Estimates for ideal, clean interfaces

With surrogate r2SCAN+rVV10, we obtain for the CoGa(110)/Ni3Se2(10-11) interface an interfacial work of separation of 1.98 J/m^2.